Crystal  Space group  Case  Functional  Specific surface energy [J m-2]
LiBe2InTe4  I-42m  (001) surface  ML-r2SCAN+rVV10  0.6